Estimates for ideal, clean interfaces

formula  functional  remark  ideal work of separation [J m-2]
Li2O(111) (Fm-3m) covered by AuSn(0001) (P6_3/mmc)  surrogate r2SCAN+rVV10  this method failed a lab check: work of separation  0.59
CaWO4(112) (I4_1/a) covered by KI(110) (Fm-3m)  surrogate r2SCAN+rVV10  -  0.37
In4Se3(100) (Pnnm) covered by Ir2Si(100) (Pnma)  surrogate r2SCAN+rVV10  this method failed a lab check: work of separation  2.5
ZnO(0001)A (P6_3mc) covered by NiTe2(0001) (P-3m1)  surrogate r2SCAN+rVV10  this method failed a lab check: work of separation  0.84
Cu2CdSiSe4(110) (Pmn2_1) covered by HfS2(0001) (P-3m1)  surrogate r2SCAN+rVV10  -  0.23
Na(100) (Im-3m) covered by Ru2B3(10-11) (P6_3/mmc)  surrogate r2SCAN+rVV10  -  1.66
Sc2O3(100) (Ia-3) covered by InNbO4(010) (P2/c)  surrogate r2SCAN+rVV10  -  1.36
P4/mmm CuAu(001) on Fm-3m Co2MnSn(100)  surrogate r2SCAN+rVV10  -  4.25